# Estimates from a network trained on simulations for real and hypothetical materials

[ML-r2SCAN] NdBiO4 (space group C2/c), Bi and Nd on each other's sites, charge: 0: total energy change on exchanging the positions of two nearby atoms = 1.61 eV
[ML-r2SCAN] orthorhombic Ni13Pt3 (space group Amm2, orthorhombic): ħω_p = 5.37 eV